Approximate values from a learned model for possibly hypothetical materials (not first-principles results).

ML-r²SCAN+rVV10 gives the TiN(100)/1L-SnSe2 junction an unrelaxed work of separation W_sep of 1.16 J m-2. ML-r²SCAN+rVV10 predicts that the Pt3Sn(111)/1L-MoTe2 junction has an unrelaxed work of separation W_sep of 1.14 J m-2. ML-r²SCAN+rVV10 gives the Mo(110)/1L-PbI2 junction an unrelaxed work of separation W_sep of 2.13 J m-2. ML-r²SCAN+rVV10 predicts that monolayer ZrS3 on Cu(100) has an unrelaxed work of separation W_sep of 2.07 J m-2. ML-r²SCAN+rVV10 predicts that the Al(110)/1L-MoSSe (Se side down) junction has an unrelaxed work of separation W_sep of 0.60 J m-2. ML-r²SCAN+rVV10 gives the Ta(110)/1L-PbI2 junction an unrelaxed work of separation W_sep of 2.30 J m-2. ML-r²SCAN+rVV10 gives the HfSiS/1L-BiOCl junction an unrelaxed work of separation W_sep of 0.23 J m-2. ML-r²SCAN+rVV10 gives the RuO2(110)/1L-SnS junction an unrelaxed work of separation W_sep of 1.90 J m-2.